Estimates for ideal, clean interfaces

| formula | theory | remark | work of separation [J/m2] |
|---|---|---|---|
| P4/mmm CoPt(101) on Fd-3m Bi2Ir2O7(111) | ML-estimated r2SCAN+rVV10 | - | 2.2 |
| Pd (001) on a Mo2C (101) substrate | ML-estimated r2SCAN+rVV10 | this method has passed no lab check, and failed one on pairs that react | 4.04 |
| film of MoC (10-11) on Cu (111) | ML-estimated r2SCAN+rVV10 | - | 3.17 |
| Pm-3n Mo3Si(110) on Pna21 BeSiN2(010) | ML-estimated r2SCAN+rVV10 | this method failed a lab check: work of separation | 2.97 |
| Pmmn Cu3Sn(001) on P63/mmc Ta4AlC3(0001) | ML-estimated r2SCAN+rVV10 | - | 3.4 |
| film of Ti2O3 (0001) on V (110) | ML-estimated r2SCAN+rVV10 | - | 2.79 |
| film of Nb3Au (100) on AuSn (0001) | ML-estimated r2SCAN+rVV10 | - | 3.36 |
| film of Pd2Si (11-21) on Xe (110) | ML-estimated r2SCAN+rVV10 | this method failed a lab check: work of separation | 0.27 |
| film of Hf (0001) on TaB (111) | ML-estimated r2SCAN+rVV10 | - | 5 |
| film of MgSiAs2 (101) on SrS2 (001) | ML-estimated r2SCAN+rVV10 | - | 1.03 |
| Im-3m Cs(110) on Fm-3m LaMg3(110) | ML-estimated r2SCAN+rVV10 | - | 0.51 |
| I4/mcm Ta2Ni(110) on P42/mnm TaO2(110) | ML-estimated r2SCAN+rVV10 | - | 3.13 |
| film of CuInSe2 (110) on BeTe (110) | ML-estimated r2SCAN+rVV10 | - | 1.15 |
| film of MgTiO3 (0001) on AlSb (111)A | ML-estimated r2SCAN+rVV10 | - | 1.21 |
| film of SrHfO3 (101) on Ba2SnO4 (001) | ML-estimated r2SCAN+rVV10 | - | 2.61 |
| film of PdTe (10-10) on CaO2 (001) | ML-estimated r2SCAN+rVV10 | this method failed a lab check: work of separation | 0.29 |
| film of BaMoO3 (100) on Ca (100) | ML-estimated r2SCAN+rVV10 | - | 2.81 |
| Ce(111) on Mo2C(101) (ζ-Fe2N structure) | ML-estimated r2SCAN+rVV10 | this method has passed no lab check, and failed one on pairs that react | 3.83 |
| film of Sn (100) on K3P (0001) | ML-estimated r2SCAN+rVV10 | this method failed a lab check: work of separation | 0.47 |
| film of Mo2GaC (10-12) on TaB2 (10-11) | ML-estimated r2SCAN+rVV10 | - | 2.71 |
| Ag (001) on a Nb2C (0001) substrate | ML-estimated r2SCAN+rVV10 | this method has passed no lab check, and failed one on pairs that react | 3.17 |
| film of TlAlF4 (001) on CaTe (100) | ML-estimated r2SCAN+rVV10 | - | 0.2 |
| film of monoclinic BiVO4 (110) on BaAgSb (10-10) | ML-estimated r2SCAN+rVV10 | - | 0.9 |
| film of LuMg (110) on YNiSb (100) | ML-estimated r2SCAN+rVV10 | this method failed a lab check: work of separation | 2.12 |
| Pm-3m ScAl3(111) on Fm-3m Ag(111) | ML-estimated r2SCAN+rVV10 | - | 2.32 |
| film of VRh3 (111) on NdAlO3 (0001) | ML-estimated r2SCAN+rVV10 | this method failed a lab check: work of separation | 1.63 |
| film of Co2FeSi (111) on Ca4Bi2O (001) | ML-estimated r2SCAN+rVV10 | this method failed a lab check: work of separation | 1.77 |
| film of MoC (10-10) on hexagonal Co (10-10) | ML-estimated r2SCAN+rVV10 | - | 4.87 |
| film of Mo5Si3 (110) on Pt3Ge2 (100) | ML-estimated r2SCAN+rVV10 | - | 4.02 |
| Fm-3m Rh(100) on Pnma GeSe(100) | ML-estimated r2SCAN+rVV10 | this method failed a lab check: work of separation | 2.75 |
| film of LaAsTe (001) on AgCoO2 (0001) | ML-estimated r2SCAN+rVV10 | - | 1.89 |
| film of FeCo (110) on AgCoO2 (10-10) | ML-estimated r2SCAN+rVV10 | this method failed a lab check: work of separation | 2.37 |